Properties predicted by machine learning for possibly hypothetical materials (not first-principles results):

When the (011) face of Cu-Ag-Sn compound Cu2AgSn (Pnma, orthorhombic) is calculated with ML-r²SCAN+D4, the work function is 4.4 eV.